Surrogate-model predictions

monoclinic Ga2O3, pair made of Ge incorporated on the Ga sublattice and Sr incorporated on the Ga sublattice by ML-estimated HSE06 => association energy ((Ge_Ga-Sr_Ga)⁺¹ from Ge_Ga⁺¹ + Sr_Ga⁰, positive if bound) 0.23 eV
monoclinic HfO2 (P21/c), Ba on Hf's site next to La on Hf's site by estimated HSE06 (remark: shallow levels aren't counted) => (0/−1) acceptor level above the valence band 0.93 eV
theta-Al2O3 (C2/m), Mg on Al's site next to interstitial Fe by ML-estimated HSE06 => association energy ((Mg_Al-Fe_i)⁻¹ from Mg_Al⁻¹ + Fe_i⁰, positive if bound) 0.28 eV
zinc-blende Si0.5Ge0.5 (F-43m), pair made of Bi incorporated on the Ge sublattice and a missing Si atom, ordered mixed crystal by ML-HSE06 => association energy ((Bi_Ge-v_Si)⁻² from Bi_Ge⁺¹ + v_Si⁻³, positive if bound) 1.85 eV
monoclinic InGaZnO4 (P2/m), pair made of Be incorporated on the In sublattice and La incorporated on the Zn sublattice, ordered mixed crystal by ML-estimated HSE06 => association energy ((Be_In-La_Zn)⁺¹ from Be_In⁰ + La_Zn⁺¹, positive if bound) 0.62 eV
zinc-blende ZnS, N–vacancy pair moving on the S sublattice, 1+ charge state by estimated r2SCAN => migration barrier 1.96 eV
GaP, pair made of antisite P on the Ga sublattice and an interstitial Fe atom by ML-HSE06 (remark: shallow levels aren't counted) => (+1/0) donor level above the valence band 1.2 eV
4H-SiC, pair made of Bi incorporated on the Si sublattice and S incorporated on the Si sublattice by estimated HSE06 => association energy ((Bi_Si-S_Si)⁰ from Bi_Si⁻¹ + S_Si⁺¹, positive if bound) 0.98 eV